Estimates, from a fitted model

# ML-estimated band gap [eV]; ML-estimated compression modulus [GPa]; ML-estimated melting point [kelvin]; ML-estimated formation enthalpy [eV/atom]; ML-estimated thermal conductivity [W/(m K)]
Rb3Fe0.9Al0.1Mo4O15 is 2.3 38.0 1099 -2.1 1.55
Zn0.04Cd0.76In2.1Ag0.1Te4 is 1.0 27.8 1020 -0.42 1.07
Sr1.99Ca0.01NiWO6 is 3.2 153 2208 -2.6 2.97
Sr2Gd2Se5 is 2.3 51 1730 -2.2 1.14
RbVNiO4 is 2.1 56 1473 -2.1 2.61
La2C2O7 is 6.3 90 1539 -2.8 2.15
Li3NbCu2O6 is 2.1 105 1515 -2.0 2.45
KYO2 is 6.1 85 2234 -3.1 6.6
Mn4As2Br3 is 2.2 25.5 1036 -0.74 1.71
Rb2Mn2PdBr8 is 1.9 15.2 714 -1.3 0.67
Ga0.8In0.2P is 2.2 82 1479 -0.48 20.0
Li1.1Cu0.9ZnSnS4 is 1.9 56 1206 -0.8 2.81
K3Ti5InH2O14 is 3.4 77 1266 -2.7 1.71
(NLi4)2Cr2O7 is 2.8 72 1372 -1.9 3.15
Mo0.8W0.2S2 is 2.0 54 1522 -1.0 71
K2SiAs4O13 is 4.9 53 1088 -1.9 2.52
Cd0.92Hg0.08Se is 1.4 52 1406 -0.69 2.58
Ce6Cs3Li3MnTe13 is 1.7 26.1 1364 -1.5 0.67
CaAg2O4 is 1.7 106 1377 -1.1 4.20
Mg0.27Sr1.73ZnWO6 is 3.7 143 1873 -2.7 2.56
Nd3SiAgS7 is 2.6 69 1561 -1.8 0.91
Lu2ZnSe4 (space group #227) is 1.8 66 1725 -1.7 2.14
Na2Cu2Si3.9Ge0.1H4O13 is 3.5 58 1086 -2.2 2.84
Ag2NiGe3S8 is 1.9 37.4 956 -0.42 0.80
Ag3.99Ba6Sn3.01S16 is 2.2 46.2 1311 -1.3 0.67
AgSnBi3Se7 is 0.64 42.1 954 -0.33 0.52
KTa3(SO6)2 is 4.0 59 1323 -2.4 2.58
Hg2InTe5Y is 0.9 30.7 1043 -0.64 0.52
ordered Na3SbTe0.5Se1.5S3 is 2.0 21.1 743 -0.80 0.58
PrTi6N9 is 1.0 222 2119 -1.6 4.31
NiPb0.6Sr0.4Se2O6 is 3.6 61 1129 -1.3 1.45
Bi1.4Gd0.6SeCl2O11 is 4.4 43.7 770 -0.9 1.11